Surrogate-model predictions

[estimated HSE06] ZrHfO4 in #7, F–Ti defect pair (F_O–Ti_Zr), ordered alloy: pairing energy ((F_O–Ti_Zr)^2+ from F_O^+ + Ti_Zr^+, energy cost of separating the pair) = 0.13 eV
[ML-HSE06] GaAs, Ga–K defect pair (Ga_As–K_Ga): pairing energy (neutral pair from neutral constituents, energy cost of separating the pair) = 1.23 eV
[ML-estimated r2SCAN] fluorite-type CaF2, Sn hopping between interstitial positions, net charge +4: migration barrier = 2.8 eV
[surrogate HSE06] MgO, Na–Zn defect pair (Na_Mg–Zn_Mg): pairing energy (Fermi level in the middle of the gap, energy cost of separating the pair) = 0.07 eV
[ML-estimated HSE06] InGaZnO4 in P2/m, Be on Ga's site next to W on In's site, an ordered alloy: pairing energy ((Be_Ga–W_In)^0 from Be_Ga^- + W_In^+, energy cost of separating the pair) = 0.34 eV
[estimated HSE06] bixbyite In2O3, Be–Mg defect pair (Be_In–Mg_In): pairing energy (neutral pair from neutral constituents, energy cost of separating the pair) = 0.93 eV
[ML-predicted HSE06] rhombohedral perovskite AlLaO3, Ca–Zn defect pair (Ca_La–Zn_La): pairing energy ((Ca_La–Zn_La)^4- from Ca_La^- + Zn_La^3-, energy cost of separating the pair) = -0.26 eV
[estimated HSE06] β-Si3N4, La–K defect pair (La_Si–K_i): pairing energy ((La_Si–K_i)^2+ from La_Si^+ + K_i^+, energy cost of separating the pair) = 0.16 eV
[ML-estimated HSE06] HfO2 in Pca21, N on O's site next to interstitial Li (remark: shallow levels aren't counted): (4+/2+) charge transition level above the VBM = 1.5 eV
[ML-HSE06] c-BN, B-site Sr paired with B-site Zn: pairing energy (neutral pair from neutral constituents, energy cost of separating the pair) = 1.42 eV
[ML-estimated HSE06] rutile TiO2 in P42/mnm, N on O's site next to Si on Ti's site: pairing energy (neutral pair from neutral constituents, energy cost of separating the pair) = 0.09 eV
[ML-HSE06] alpha-quartz SiO2 in P3221, Ag on Si's site next to Nb on Si's site (remark: shallow levels aren't counted): (-/2-) charge transition level below the CBM = 4.24 eV
[ML-predicted r2SCAN] orthorhombic YF3, Co hopping between interstitial positions, triply positive: migration barrier = 2 eV
[surrogate HSE06] rutile SnO2 in P42/mnm, Si on Sn's site next to interstitial H: pairing energy ((Si_Sn–H_i)^2+ from Si_Sn^+ + H_i^+, energy cost of separating the pair) = 0.03 eV
[estimated HSE06] Si, vacancy–N defect pair (V_Si–N_i): pairing energy (Fermi level in the middle of the gap, energy cost of separating the pair) = 2.83 eV
[ML-estimated HSE06] 4H-SiC, vanadium atom occupying a Si lattice site neighboring an Y atom occupying a Si lattice site: pairing energy ((vanadium_Si–Y_Si)^0 from vanadium_Si^+ + Y_Si^-, energy cost of separating the pair) = 0.92 eV
[ML-estimated HSE06] alpha-Al2O3 in R-3c, Ta on Al's site next to interstitial Be (remark: shallow levels aren't counted): (0/-) charge transition level below the CBM = 1.05 eV
[estimated HSE06] beta-Ga2O3 in #12, Na–vacancy defect pair (Na_Ga–V_Ga) (remark: shallow levels aren't counted): (3-/4-) charge transition level below the CBM = 1.62 eV
[ML-predicted HSE06] monoclinic ZrO2, Sb–H defect pair (Sb_Zr–H_i): pairing energy ((Sb_Zr–H_i)^2- from Sb_Zr^- + H_i^-, energy cost of separating the pair) = 0.04 eV
[surrogate HSE06] 2H-WSe2 in P63/mmc, Re on W's site next to interstitial Cr (remark: shallow levels aren't counted): (2+/+) charge transition level above the VBM = 0.3 eV
[ML-r2SCAN] ZnSe, Ga hopping between interstitial positions, triply positive: migration barrier = 1.2 eV
[ML-estimated HSE06] Cu2O in #224, Lu–W defect pair (Lu_Cu–W_Cu): pairing energy ((Lu_Cu–W_Cu)^2+ from Lu_Cu^+ + W_Cu^+, energy cost of separating the pair) = -0.04 eV
[ML-predicted HSE06] AlAs, Lu–Mn defect pair (Lu_Al–Mn_i): pairing energy (Fermi level in the middle of the gap, energy cost of separating the pair) = 0.25 eV
[surrogate HSE06] GaN, Cl–Cl defect pair (Cl_i–Cl_i): pairing energy (neutral pair from neutral constituents, energy cost of separating the pair) = 1.38 eV